Neural-network predictions.

Calculations on amorphous Nb46Hf33Li21 oxide with ML-r2SCAN+rVV10 (remark: a learned potential made the glass) yield an E_form of -3.10 eV per atom.
With ML-DFT (r2SCAN), we obtain for melt-quenched amorphous Ni₆₃Zr₂₈P₉ (remark: a learned potential made the glass) an E_form of -0.50 eV per atom.